Machine-learning estimates, not calculations

1. HfO2, mobile interstitial P in the +3 charge state, monoclinic: estimated HSE06 migration barrier 2.63 eV